Calculated results with some random noise added

β-Si3N4 [P63/m], C replacing a Si atom paired with Hf in place of one Si atom by approximate HSE06 -> ε(-2/-3) referenced to the valence band edge 4.93 eV
cuprite Cu2O, Cl_O substitutional defect adjacent to substitutional Cl on the O site by approximate HSE06 -> location of ε(-1/-2) above the valence band edge 1.6 eV
β-Ga2O3, complex of calcium at a gallium site and an indium atom occupying a gallium site by approximate HSE06 -> location of ε(0/-1) above the valence band edge 1.08 eV
BN [F-43m], Mg_B substitutional defect immediately neighbouring substitutional Si on the B site by approximate HSE06 (remark: at or just beyond a band edge in HSE06) -> transition level above valence band (0/-2) 6.22 eV
diamond cubic Si, complex of arsenic replacing a silicon atom and a selenium atom occupying a silicon site by approximate HSE06 -> +1/0 ionization level above the VBM 1.55 eV
α-Al2O3, complex of the Al vacancy and a H atom at an interstitial site by approximate HSE06 (remark: the host may rearrange around v_Al–H_i(-4); v_Al–H_i(-4) may not be converged) -> location of ε(-2/-4) above the valence band edge 7.04 eV
α-quartz SiO2, nearest-neighbor pair of a C_O substitution and carbon replacing an oxygen atom by approximate HSE06 (remark: C_O–C_O(-2) has rearranged away from the named sites; C_O–C_O(-4) may not be converged) -> location of ε(-2/-4) above the valence band edge 7.22 eV
MgO [Fm-3m], nearest-neighbour configuration of Ti substituting for Mg and an empty O lattice site by approximate HSE06 -> 0/-1 level, VBM-referenced 6.72 eV